Estimates from a network trained on simulations for possibly hypothetical materials

1. LiCl (100) (Fm-3m)/KYS2 (10-14) (R-3m): ML-r²SCAN+rVV10 with HSE06 band edges VBO (LiCl relative to KYS2) -2.23 eV
2. SrTiO3 (100) (Pm-3m)/Ta3N5 (110) (Cmcm): ML-r²SCAN+rVV10 with HSE06 band edges VBO (SrTiO3 relative to Ta3N5) -1.55 eV
3. WS2 (0001) (P6_3/mmc)/BaAl2Te4 (100) (P4/nbm), coincidence cell 2: ML-r²SCAN+rVV10 with HSE06 band edges VBO (WS2 relative to BaAl2Te4) 0.27 eV
4. PbI2 (0001) (P6_3mc) [4H polytype]/Te (10-10) (P3_121): ML-r²SCAN+rVV10 with HSE06 band edges VBO (PbI2 relative to Te) -1.88 eV
5. PbSb2O6 (11-20) (P-31m)/Li2Te (111) (Fm-3m): ML-r²SCAN+rVV10 with HSE06 band edges VBO (PbSb2O6 relative to Li2Te) -1.75 eV
6. PbS (100) (Fm-3m)/CuInS2 (110) (I-42d): ML-r²SCAN+rVV10 with HSE06 band edges VBO (PbS relative to CuInS2) 0.25 eV
7. NaO (0001) (P-62m)/CdGeAs2 (100) (I-42d): ML-r²SCAN+rVV10 with HSE06 band edges VBO (NaO relative to CdGeAs2) -1.18 eV
8. PtP2 (100) (Pa-3)/AlTaO4 (010) (Pbcn): ML-r²SCAN+rVV10 with HSE06 band edges VBO (PtP2 relative to AlTaO4) 2.99 eV
9. ZrSiO4 (100) (I4_1/amd)/BaTiO3 (11-20) (R3m): ML-r²SCAN+rVV10 with HSE06 band edges VBO (ZrSiO4 relative to BaTiO3) -0.54 eV
10. ZnO (11-20) (P6_3mc)/HfSe2 (0001) (P-3m1): ML-r²SCAN+rVV10 with HSE06 band edges VBO (ZnO relative to HfSe2) -0.72 eV
11. SrF2 (110) (Fm-3m)/LaCuOSe (100) (P4/nmm): ML-r²SCAN+rVV10 with HSE06 band edges VBO (SrF2 relative to LaCuOSe) -5.37 eV
12. XeF4 (10-2) (P2_1/c)/TiPtGe (110) (F-43m): ML-r²SCAN+rVV10 with HSE06 band edges VBO (XeF4 relative to TiPtGe) -2.06 eV